Surrogate-model predictions

Crystal	Theory	Work of separation [J/m²]
BaHCl (001) [P4/nmm]/CsAgO (110) [I4/m] interface	estimated r2SCAN+rVV10	0.2
LaAlO₃ (101̄4) [R3̄c]/NaMgF₃ (001) [Pnma] interface	estimated r2SCAN+rVV10	2.4